Approximate values from a learned model for materials that may not exist (not calculations)

[ML-r2SCAN+rVV10] amorphous indium-tellurium-selenium (20 at.% In, 50 at.% Te and 30 at.% Se) (remark: a learned potential made the glass): mean bond length = 2.76 Å
[ML-r2SCAN+rVV10] amorphous Nb65Bi30Ge5 oxide (remark: a learned potential made the glass): mean bond length = 2.07 Å